Estimates, from a fitted model

For each compound: ML-estimated band gap [electronvolts]; ML-estimated linear coefficient of thermal expansion [10⁻⁶/K]; ML-estimated volume modulus [gigapascals]; ML-estimated Debye temperature Θ_D [K]; ML-estimated atomic volume [Å³/atom]
Ti4Sb2O13 = 3.19 5.9 203 691 10.9
CuCON = 4.03 22.3 16.5 210 14.0
Rh0.85V0.15SO4F = 2.10 12.1 49.8 375 12.1
ZnH6C2Se2O6 = 4.41 22.8 19.8 259 11.7
Cs2Ga2SnS5.99O0.01 = 2.87 19.2 19.5 184 29
orthorhombic EuCd0.94Hg0.06GeS4 (Ama2) = 2.52 11.3 44.5 236 24
PbTe0.55Se0.14Si0.21S0.1 = 0.59 19.2 33.4 136 31
calcium gallium molybdenum oxide Ca6Ga4MoO15 = 4.05 8.7 91 425 14.1
SrGe2S5 = 3.06 12.6 34.8 265 24
orthorhombic CaPr0.96CrGe0.04O4 (Cmce) = 3.14 10.2 147 520 12.4
Pr6BiH9N6Cl12 = 3.47 17.8 38.1 239 18.0
lithium niobium tantalum oxide LiNb0.85Ta0.15O3 = 3.86 13.9 122 518 10.6
rubidium thulium selenide RbTmSe2 = 3.19 16.2 41.1 221 29
strontium cadmium iron sulfide Sr0.98Cd0.02Fe2S3 = 0.26 15.0 45.7 270 21
Bi2SiTe2I6 = 0.96 24.3 17.6 115 39
CaIn3Sb6S12Cl5 = 2.00 18.5 28.7 211 25